compound & space group & method & wavelength at the reflectance minimum [nm] \\
\hline
Ba3Bi3Sb3As4 & Pmc21, orthorhombic & ML-r²SCAN+rVV10 & 528 \\